Calculated results with some random noise added

| Compound | System | Functional | Stabilization energy of the pair in Si_Hf(-1) + Ti_Hf(-1) → Si_Hf–Ti_Hf(-2) [eV] |
|---|---|---|---|
| polar orthorhombic HfO2 | Si replacing a Hf atom paired with Ti in place of one Hf atom | approximate HSE06 | -0.03 |